Wherever a method is named below, the value is a machine-learned estimate of what it would give, not a calculation or measurement. Some random noise has been added.

In the estimated HSE06 description of fluorite CeO2 containing the Pd_Ce substitutional defect and Ru at a site normally held by Ce as nearest neighbours, the neutral-state binding energy is about -0.32 eV.
The estimated r2SCAN result for the best-site segregation energy of interstitial Fe at the interface that Si(110) forms with La2Ni3 (remark: an idealized interface) is about -1.97 eV.
Estimated r2SCAN | the Nb interstitial at the boundary between Si(111) and a film of Nb3Ge (A15) (remark: an idealized interface) | segregation energy per atom (most stable interface position minus a position inside the semiconductor) | -2.8 eV
With the estimated r2SCAN functional, the relaxed work of adhesion for a film of Cd(0001) on tetragonal zirconia-type ZrO2(101) with S at an areal density of 2.2 nm^-2 at the interface (remark: not checked against measurements) works out to 0.5 J/m2.
When the In(101)/MoB2(10-14) (rhombohedral MoB2 structure) interface after the addition of 13.9 N atoms per square nanometre (remark: this method has passed no lab check, and failed one on pairs that react) is treated with estimated r2SCAN+rVV10, the relaxed film-substrate work of separation is about 1.6 J/m².
Using estimated HSE06, we find that the neutral-state binding energy for the first-neighbour pair formed by Bi substituting for O and the Cl_i defect in In2O3 is 2.6 eV.
When the Sr_Si substitutional defect and the Ta-on-Ge substitution side by side in SiGe is treated with estimated HSE06, the pair stabilization energy (energy saved by combining two neutral defects into a neutral complex) is about 3.11 eV.
If estimated HSE06 is used for a single As atom replacing Se next to La occupying one Zn site in ZnSe (F-43m), the resulting neutral-pair binding energy (positive when the pair is more stable than its separate neutral parts) is 2.30 eV.
System: the first-neighbour pair formed by one Si atom in place of a host Sn atom and a single Sc interstitial in SnO; functional: estimated HSE06; pair dissociation energy (energy needed to split the neutral pair into isolated neutral defects): 0.3 eV.
